# Approximate values from a learned model for known or invented materials

Task: estimate the ML-r2SCAN+U result for Gd2Mo3O12 (P-1).
Answer: bulk modulus 67 GPa

Q: What does ML-DFT-r2SCAN give for the (001) surface of Tc7Ru2 (C2/m)?
A: The surface energy is 2.80 J/m².

Task: estimate the ML-DFT-r2SCAN result for amorphous SiO2/HfO2 with an oxide layer of 50% Sr and 50% V (remark: a learned potential made the glass; this method failed a lab check; the HfO2 is largely crystalline).
Answer: threshold shift -0.622 V

Q: What does ML-DFT-r2SCAN give for La2Mg4RhCu (Amm2)?
A: The plasma frequency is 3.01 eV.

Q: What does ML-DFT-r2SCAN give for SnAgZr₂SeF₉ (P4/nmm)?
A: The predicted band gap is 2.32 eV.

Q: What does ML-HSE06 with spin–orbit coupling give for the Mg₀.₃₇₅Cd₀.₀₆₂₅Zn₀.₅₆₂₅O/ZnO heterojunction, (0001) orientation, at the in-plane lattice constant of Cd₀.₁₈₇₅Zn₀.₈₁₂₅O (remark: this method failed a lab check)?
A: The electron barrier from the first layer into the second is -0.37 eV.

Task: estimate the ML-DFT-r2SCAN result for the amorphous SiO₂/HfO₂ interface modified by an oxide layer of 75 at.% Ca and 25 at.% C on a cation basis (remark: a learned potential made the glass; this method failed a lab check; the HfO2 is largely crystalline).
Answer: threshold shift -0.805 V

Q: What does an ML model of a dielectric-dependent hybrid with spin–orbit coupling give for the β-Al₀.₂₅In₀.₂₅Ga₁.₅O₃/β-In₀.₂₅Ga₁.₇₅O₃ heterojunction, (001) orientation, at the in-plane lattice constant of β-AlIn₀.₂₅Ga₀.₇₅O₃ (remark: this method failed a lab check)?
A: The electron barrier from the first layer into the second is -0.18 eV.

Task: estimate the ML-r2SCAN+rVV10 result for amorphous Zn49Hf30Zr11In10 oxide (remark: a learned potential made the glass).
Answer: density 7.10 g/cm³

Q: What does ML-r2SCAN with HSE06 band edges give for Hf2Ga on β-Ga2O3(-201) (remark: this method failed a lab check)?
A: The electron barrier is -0.28 eV.

Task: estimate the ML-DFT-r2SCAN result for Be2Si2Sb3P (C2).
Answer: mean lattice thermal conductivity with one isotope of each element at 300 K by the Boltzmann equation in r2SCAN 57 W/(m K)

Task: estimate the ML-r2SCAN with HSE06's shift result for amorphous Al86N5Si5Hf4 oxide (remark: a learned potential made the glass; this method failed a lab check).
Answer: predicted Tauc gap 5.65 eV

Task: estimate the ML-r2SCAN+rVV10 result for the P6₃/m Si₃N₄ (0001)/Fm3̄m Li₂Te (111) interface (remark: this method failed a lab check).
Answer: work of separation 1.58 J/m²

Q: What does ML-r2SCAN+rVV10 give for BL NbFeTe₃ (remark: this method failed a lab check)?
A: The work of separation is 0.336 J/m².

Q: What does ML-r2SCAN+rVV10 with HSE06 band edges give for C2/m Ni3Sn4(20-1) on C2/m AlNbO4(110) (remark: this method failed a lab check)?
A: The electron barrier is 1.17 eV.

Task: estimate the ML-r2SCAN with HSE06 band edges result for TaAl3 on InAlAs2(001) (remark: this method failed a lab check).
Answer: electron barrier 0.39 eV